Estimates only: a machine-learned model predicted what each named method would give, and no value below is a calculation or measurement. Some random noise has been added.

Note that the estimated r2SCAN work of separation for a layer of Sn(100) on a substrate of β-silicon nitride-type Si3N4(0001) with O at an areal density of 2.7 nm^-2 sandwiched between them (remark: not checked against measurements) is 0.6 J/m².
For a system consisting of the Na_Ge substitutional defect and substitutional Si on neighbouring sites in germanium (remark: all defects neutral), the estimated HSE06 pair binding energy is 0.0 eV.
Density functional theory with estimated r2SCAN+rVV10 puts the interfacial work of separation (both surfaces relaxed, impurity retained by the one that binds it more strongly) for an overlayer of Al(001) on rock salt-type HfC(110) with 5.5e14 H atoms per square centimetre at the buried interface (remark: this method has passed no lab check, and failed one on pairs that react) at about 2.6 J/m2.
Our estimated r2SCAN estimate of the bulk-to-interface transfer energy (dopant energy at the best interface site minus that in the semiconductor) for Ge at a site normally held by Si where EuSi2 (ThSi2 type) meets Si(110) (remark: an idealized interface) is 0.0 eV.
If you need the work of separation after relaxation for BaWO4(001) (scheelite structure) coated with Tl(0001), with 0.50 ML of Cl at the boundary (remark: not checked against measurements), estimated r2SCAN gives 0.3 J/m2.
Density functional theory with estimated r2SCAN puts the segregation energy (negative when the best interface site is more stable than a site inside the semiconductor) for Mg on the Ge sublattice at an interface site in the Au2Ga/Ge(001) stack (remark: an idealized interface) at -1.6 eV.
Density functional theory with estimated HSE06 puts the attachment energy (one extra neutral interstitial joining a neutral cluster, positive if bound) for an extra O atom between lattice sites attached to a complex of one vacancy and three Te on adjoining lattice sites in Si (Fd-3m) at about 0.8 eV.
For the first-neighbour pair formed by one Ta atom in place of a host Si atom and Ga on the Si sublattice in silicon, the pair dissociation energy (energy needed to split the neutral pair into isolated neutral defects) at the estimated HSE06 level of theory is 1.1 eV.
Checked the estimated HSE06 total binding energy (fully separated minus clustered, neutral charge states throughout) for a monovacancy with one Se and two In substituted in its first shell in Si and got about 5.9 eV.
For the segregation energy per dopant atom for Er3Si5 on Ge(110) with a single Se atom replacing Ge at the interface (remark: an idealized interface), the estimated r2SCAN value is -4.3 eV.
The entry for the Ag interstitial directly beside the Zn-on-B substitution in BN (P63/mmc) records the estimated HSE06 neutral-pair binding energy (positive when the pair is more stable than its separate neutral parts) as 5.5 eV.
For the segregation energy (minimum dopant energy over interface sites minus its energy within the semiconductor) for Y5Ge3 on Ge(111) with the Zn interstitial at the interface (remark: an idealized interface), the estimated r2SCAN value is -3.1 eV.
Result for the Rh/Ge(110) interface with one C atom in an interstitial position (remark: an idealized interface), estimated r2SCAN level, interfacial segregation energy: -1.9 eV.
The estimated HSE06 data give the interstitial trapping energy for a dopant-vacancy complex of composition Se3V in Ge (Fd-3m) after capturing an interstitial H atom (remark: all defects neutral) as about 1.98 eV.
Applied to the Mo interstitial at the SiGe(110) face beneath a layer of Ni2Si (Co2Si type) (remark: an idealized interface), estimated r2SCAN gives the segregation energy (best interface site versus semiconductor bulk, negative values favour pile-up) as -1.9 eV.
Checked the estimated HSE06 pair binding energy (neutral charge states, negative if unbound) for the 1NN complex of one Re atom in place of a host Si atom with a single Y atom replacing Si in 3C-SiC and got 0.9 eV.
For the segregation energy for Mg at a site normally held by Si sitting between the Co (hcp) film and the Si(001) surface (remark: an idealized interface), the estimated r2SCAN value is -3.38 eV.
The estimated r2SCAN+rVV10 functional places the work of adhesion (energy per area to part the interface into relaxed surfaces, leaving the impurity where the energy is lower) for an overlayer of W(110) on ThO2(111) (fluorite structure) with 5.5 atoms/nm² of O at the buried interface (remark: this method failed a lab check: a work of adhesion's change between two substrates) at about 1.3 J/m².
